Estimates, from a fitted model

# ML-estimated formation enthalpy [eV/atom]; ML-estimated bulk modulus B [gigapascals]
As4Co3O13: -1.44, 97
Cd2MgN2: -0.13, 112
TbMn3: -0.13, 77
TiEu2N3: -1.60, 146
NaGaF4: -3.01, 51
BiSe0.02S0.98Cl: -0.71, 30.5
ClF5: -0.71, 8.1
Rb2AuBr5: -1.11, 13.1
Ba2Sb (P4/nmm, #129): -1.02, 27.6
NiV2Ba2O8: -2.67, 74
Ti2S3Br20: -0.57, 8.6
RbSbBr4: -1.12, 11.3
V6Ge5Mn3Te4Se22: -0.56, 35.2
rubidium tetrachloroplatinate (P4/mmm, #123): -1.58, 13.4
nickel trichloride: -0.82, 25.2
Sm0.2Eu0.8CoO2.982: -2.48, 184
Nb3La2NaSe2O15: -2.58, 73
PrNaCs2Cl6: -2.49, 20.3
LiCuCl3: -1.27, 18.9
CdGeSe3: -0.50, 36.6
LiCeF4: -4.02, 75
V2Ge3B3O12: -2.31, 140
HoAsS4: -1.00, 44.8
BiH3: 0.28, 13.4
CsYO2: -2.98, 85
Ga3V5: -0.26, 149
MgTeO4: -1.88, 154
SiMo: -0.42, 224
Sb5BrS7: -0.33, 26.7
Pd5Ag: -0.03, 171
Sn3KGd3O6: -2.57, 76
rubidium silver bismuth chloride: -1.48, 26.8